# Values estimated by a neural network for known or invented materials (not simulated directly)

Calculations on the orthorhombic SrCO₃(001)/tetragonal CdSnAs₂(110) interface with ML-r2SCAN+rVV10 (remark: this method failed a lab check) yield a separation work of 0.4 J/m^2.
Calculations on carbon vacancy hopping in Mo₂CaGe₂C (P4/mmm) (path: the easiest) with ML-r2SCAN on a learned potential's paths yield a migration energy ΔEm of 2.2 eV.
Calculations on Zn(0001) on C-ended MoC(0001) (tungsten carbide structure) with ML-r2SCAN+rVV10 (remark: this method failed a lab check) yield an ideal work of separation (W_sep) of 2.7 J/m^2.
Calculations on the delafossite PtCoO₂(01-12)/tetragonal AlInP₂(100) [zincblende (110)] interface, lattice match 3 with ML-r2SCAN+rVV10 (remark: this method failed a lab check) yield a separation work of 1.6 J/m^2.
Calculations on amorphous Ge67Ti33 oxide with ML-r2SCAN+rVV10 (remark: a learned potential made the glass) yield a modulus of elasticity of 57 GPa.
With ML-r2SCAN with HSE06's shift, we obtain for melt-quenched amorphous Al₂₃Se₁₉Te₅₈ (remark: a learned potential made the glass; this method failed a lab check) a predicted optical band gap Eg from the Tauc plot of 0.8 eV.
Calculations on melt-quenched amorphous Zn₀.₅₇Ga₀.₂₇Si₀.₁₆O₁.₂₉₅ with ML-r2SCAN+rVV10 (remark: a learned potential made the glass) yield a material density of 4.8 g/cm³.
Calculations on Hᵢ in magnesium molybdenum oxide (MgMoO₄) (C2/m) with an ML model of the study of a defect (r2SCAN, against HSE06's band edges, with one trapped carrier's self-interaction removed) (remark: further charges may be stable) yield a defect formation energy E_f (EF at midgap, most favorable chemical potentials) of 0.4 eV.